{"formula": "CrLa2Ni2Zn3", "sg": "Cmmm", "xc": "ML-r²SCAN", "mean interband ε2 from 800 to 2500 nm": 41.9}
{"formula": "N4NbTi4", "sg": "I4/m", "xc": "ML-r²SCAN", "mean interband ε2 from 800 to 2500 nm": 47.0}
{"formula": "Ir3Pt", "sg": "P4/mmm", "xc": "ML-r²SCAN", "mean interband ε2 from 800 to 2500 nm": 82.0}
{"formula": "Hf5Ir3", "sg": "P63/mcm", "xc": "ML-r²SCAN", "mean interband ε2 from 800 to 2500 nm": 39.0}
{"formula": "NiSeSi", "sg": "P-62m", "xc": "ML-r²SCAN", "mean interband ε2 from 800 to 2500 nm": 17.5}
{"formula": "Ga13Ge9Ir6", "sg": "P2/c", "xc": "ML-r²SCAN", "mean interband ε2 from 800 to 2500 nm": 24.7}
{"formula": "AsEr4Se4", "sg": "I4/m", "xc": "ML-r²SCAN", "mean interband ε2 from 800 to 2500 nm": 2.8}
{"formula": "As4F4Zr3", "sg": "Immm", "xc": "ML-r²SCAN", "mean interband ε2 from 800 to 2500 nm": 10.4}
{"formula": "Ge2MnNi3", "sg": "P63/mmc", "xc": "ML-r²SCAN", "mean interband ε2 from 800 to 2500 nm": 34.9}
{"formula": "In2Ni5Tb", "sg": "Cmmm", "xc": "ML-r²SCAN", "mean interband ε2 from 800 to 2500 nm": 47.6}
{"formula": "ScAgGaSn", "sg": "Pmmm", "xc": "ML-r²SCAN", "mean interband ε2 from 800 to 2500 nm": 30.9}
{"formula": "Al2Co2La3", "sg": "Immm", "xc": "ML-r²SCAN", "mean interband ε2 from 800 to 2500 nm": 39.7}